# Approximate values from a learned model for known or invented materials

ML-r2SCAN meta-GGA predicts that a-SiO₂/(Al,La)Ox/a-HfO₂ (Al:La = 50:50 in the interlayer) (remark: a learned potential made the glass; this method failed a lab check; the HfO2 is largely crystalline) has a ΔVth of -0.351 V.
ML-r2SCAN meta-GGA predicts that a-SiO₂/(Ca,Ta)Ox/a-HfO₂ (Ca:Ta = 75:25 in the interlayer) (remark: a learned potential made the glass; this method failed a lab check; the HfO2 is largely crystalline) has a ΔVth of -0.703 V.
ML-r2SCAN meta-GGA predicts that a-SiO₂/(P,Nd)Ox/a-HfO₂ (P:Nd = 75:25 in the interlayer) (remark: a learned potential made the glass; this method failed a lab check; the HfO2 is largely crystalline) has a ΔVth of -0.495 V.
ML-r2SCAN meta-GGA predicts that amorphous SiO2/HfO2 with an oxide layer of 50% Ga and 50% Sc (remark: a learned potential made the glass; this method failed a lab check; the HfO2 is largely crystalline) has a ΔVth of -0.034 V.
ML-r2SCAN meta-GGA predicts that a-SiO₂/(Al,Mo)Ox/a-HfO₂ (Al:Mo = 75:25 in the interlayer) (remark: a learned potential made the glass; this method failed a lab check; the HfO2 is largely crystalline) has a ΔVth of 0.130 V.
ML-r2SCAN meta-GGA predicts that an amorphous SiO₂/HfO₂ gate stack with YbO_x dipole layer (remark: a learned potential made the glass; this method failed a lab check; the HfO2 is largely crystalline) has a ΔVth of -0.253 V.
ML-r2SCAN meta-GGA gives amorphous SiO2/HfO2 with an oxide layer of 75% Ac and 25% Y (remark: a learned potential made the glass; this method failed a lab check; the HfO2 is largely crystalline) a ΔVth of -0.562 V.
ML-r2SCAN meta-GGA predicts that a-SiO₂/(Th,Ta)Ox/a-HfO₂ (Th:Ta = 75:25 in the interlayer) (remark: a learned potential made the glass; this method failed a lab check; the HfO2 is largely crystalline) has a ΔVth of -0.331 V.
ML-r2SCAN meta-GGA gives amorphous SiO2/HfO2 with an oxide layer of 50% Ag and 50% Lu, at 10.9×10¹⁴ cations/cm² (remark: a learned potential made the glass; this method failed a lab check; the HfO2 is largely crystalline) a ΔVth of -0.804 V.
ML-r2SCAN meta-GGA gives a-SiO₂/(Lu,Be)Ox/a-HfO₂ (Lu:Be = 75:25 in the interlayer) (remark: a learned potential made the glass; this method failed a lab check; the HfO2 is largely crystalline) a ΔVth of -0.202 V.
ML-r2SCAN meta-GGA gives an amorphous SiO₂/HfO₂ gate stack with 3.6×10¹⁴ cations/cm² in its 50% Al–50% Y oxide dipole layer (remark: a learned potential made the glass; this method failed a lab check; the HfO2 is largely crystalline) a ΔVth of -0.171 V.
ML-r2SCAN meta-GGA gives an amorphous SiO₂/HfO₂ gate stack with 3.6×10¹⁴ cations/cm² in its 50% Al–50% Cs oxide dipole layer (remark: a learned potential made the glass; this method failed a lab check; the HfO2 is largely crystalline) a ΔVth of -1.055 V.
ML-r2SCAN meta-GGA predicts that amorphous SiO2/HfO2 with an oxide layer of 50% Rb and 50% Ho (remark: a learned potential made the glass; this method failed a lab check; the HfO2 is largely crystalline) has a ΔVth of -1.181 V.
ML-r2SCAN meta-GGA gives a-SiO₂/(La,Ba)Ox/a-HfO₂ (La:Ba = 75:25 in the interlayer) (remark: a learned potential made the glass; this method failed a lab check; the HfO2 is largely crystalline) a ΔVth of -0.889 V.
ML-r2SCAN meta-GGA gives a-SiO₂/(Mg,Ra)Ox/a-HfO₂ (Mg:Ra = 50:50 in the interlayer) (remark: a learned potential made the glass; this method failed a lab check; the HfO2 is largely crystalline) a ΔVth of -0.795 V.
ML-r2SCAN meta-GGA predicts that an amorphous SiO₂/HfO₂ gate stack with 3.6×10¹⁴ cations/cm² in its 50% Pm–50% Zr oxide dipole layer (remark: a learned potential made the glass; this method failed a lab check; the HfO2 is largely crystalline) has a ΔVth of -0.329 V.
ML-r2SCAN meta-GGA predicts that amorphous SiO2/HfO2 with an oxide layer of 50% Sc and 50% Y (remark: a learned potential made the glass; this method failed a lab check; the HfO2 is largely crystalline) has a ΔVth of -0.261 V.
ML-r2SCAN meta-GGA predicts that a-SiO₂/(Mo,Y)Ox/a-HfO₂ (Mo:Y = 75:25 in the interlayer) (remark: a learned potential made the glass; this method failed a lab check; the HfO2 is largely crystalline) has a ΔVth of -0.256 V.
ML-r2SCAN meta-GGA gives a-SiO₂/(Al,B)Ox/a-HfO₂ (Al:B = 50:50 in the interlayer) (remark: a learned potential made the glass; this method failed a lab check; the HfO2 is largely crystalline) a ΔVth of 0.027 V.
ML-r2SCAN meta-GGA gives a-SiO₂/(Ge,Sc)Ox/a-HfO₂ (Ge:Sc = 75:25 in the interlayer) (remark: a learned potential made the glass; this method failed a lab check; the HfO2 is largely crystalline) a ΔVth of -0.074 V.
ML-r2SCAN meta-GGA predicts that a-SiO₂/(Ti,Ca)Ox/a-HfO₂ (Ti:Ca = 75:25 in the interlayer) (remark: a learned potential made the glass; this method failed a lab check; the HfO2 is largely crystalline) has a ΔVth of -0.266 V.
ML-r2SCAN meta-GGA predicts that amorphous SiO2/HfO2 with an oxide layer of 50% Be and 50% Y (remark: a learned potential made the glass; this method failed a lab check; the HfO2 is largely crystalline) has a ΔVth of -0.192 V.
ML-r2SCAN meta-GGA gives amorphous SiO2/HfO2 with an oxide layer of 75% Sr and 25% U (remark: a learned potential made the glass; this method failed a lab check; the HfO2 is largely crystalline) a ΔVth of -0.749 V.
ML-r2SCAN meta-GGA gives a-SiO₂/(C,Mg)Ox/a-HfO₂ (C:Mg = 50:50 in the interlayer) (remark: a learned potential made the glass; this method failed a lab check; the HfO2 is largely crystalline) a ΔVth of -0.433 V.